* hexagonal YSi2(10-10) on top of orthorhombic Y3TaO7(110): ML-r2SCAN+rVV10 (remark: this method failed a lab check) work of separation 1.2 J/m²
* Pt3CoCr2 (space group Cmmm, #65): ML-r2SCAN predicted band gap E_g 0.0 eV
* Zr (space group P6/mmm), dilute Ag solute: ML-r2SCAN solution energy relative to the elemental solute 0.3 eV
* Zr2Sc3CsN6 (space group P-1, #2), cesium-on-zirconium antisite: ML-r2SCAN with HSE06 band edges (remark: further charges may be stable) donor level (1+/0) above E_v 0.5 eV
* glassy Si32.7Y2.1O58.7N6.5: an ML model of a learned potential mass density (ρ) 2.5 g/cm^3
* (100)-oriented AuIr2Sn4TiLa2 surface (space group P1, #1): ML-r2SCAN vacuum work function 4.0 eV
* amorphous SiO2/HfO2 interface modified by an oxide layer of 75 at.% Sc and 25 at.% B on a cation basis: ML-r2SCAN (remark: a learned potential made the glass; this method failed a lab check; the HfO2 is largely crystalline) shift in threshold voltage -0.13 V
* AuPd on amorphous SiO2: ML-r2SCAN (remark: a learned potential made the glass) unrelaxed work of separation 0.2 J/m²
* film of orthorhombic Ti3B4(001) on cubic BAs(111)B: ML-r2SCAN+rVV10 with HSE06 band edges (remark: this method failed a lab check) n-type barrier height 1.3 eV
* YTaO4(010) (M′-fergusonite type)/Hf(0001) interface: ML-r2SCAN+rVV10 (remark: this method failed a lab check) work of separation 1.9 J/m²
* ReYO4 (space group C2/m, #12): ML-HSE06 predicted band gap E_g 1.0 eV
* KNb0.5Sb0.5O3/KTaO3 on KNb0.5Sb0.5O3(001): an ML model of a dielectric-dependent hybrid + spin-orbit coupling (remark: this method failed a lab check) barrier height for holes going from KNb0.5Sb0.5O3 to KTaO3 -0.2 eV
* (100)-oriented CuZnLi2 surface (space group F-43m, #216): ML-r2SCAN surface energy σ 0.9 J/m²
* orthorhombic LaOS(201)/stannite-type Cu2CdGeTe4(001) heterointerface: ML-r2SCAN+rVV10 with HSE06 band edges barrier height for holes going from LaOS to Cu2CdGeTe4 -0.6 eV
* HfEuF7 (space group P21, #4): ML-r2SCAN0 static dielectric constant 7
* ZrHfO4 (space group P21, #4), aluminum atom occupying an oxygen lattice site: ML-HSE06 (remark: further charges may be stable) acceptor level (0/1-) above E_v 4.2 eV
* La (space group P63/mmc), dilute Sb solute: ML-r2SCAN solution energy relative to the elemental solute -2.4 eV
* tetragonal Zr3GeO8(101)/tetragonal BaMoO4(001) heterointerface: ML-r2SCAN+rVV10 with HSE06 band edges barrier height for holes going from Zr3GeO8 to BaMoO4 0.9 eV
* glassy Ti27.9Al6.5O65.6: ML-r2SCAN+rVV10 (remark: a learned potential made the glass) modulus of elasticity 131 GPa
* Al2CaBa2P4 (space group C2/m, #12), potassium atom occupying a barium lattice site: ML-HSE06 (remark: further charges may be stable) acceptor level (0/1-) above E_v 0.0 eV
* ZnBe3O4 (space group I-42m): ML-r2SCAN isotope-pure κ_ph at room temperature, averaged over directions (BTE, r2SCAN) 43 W/mK
* In3Cs2GeSb3S2O10 (space group P2/c, #13), selenium atom occupying a sulfur lattice site, in the growth that favours it most: ML-r2SCAN with HSE06 band edges (remark: further charges may be stable) formation energy with the Fermi level at midgap 0.1 eV
* AlZrMg (space group P-62m, #189): ML-r2SCAN, quasi-harmonic to first order α_V/3 at room temperature (r2SCAN) 11 10⁻⁶/K
* Ca2SiGeN4 (space group Pmn21, #31), silicon vacancy defect: ML-HSE06 (remark: further charges may be stable) donor level (1+/0) above E_v 1.6 eV